Machine-learning estimates for materials that may not exist

compound; space group; theory; elastic constant (C12) [GPa]
RuSi2O6; C2/c; ML-r²SCAN; 62